According to ML-r²SCAN, the (010) surface of Mo2O5F2 (Fmm2) has a surface energy of 0.1 J/m2.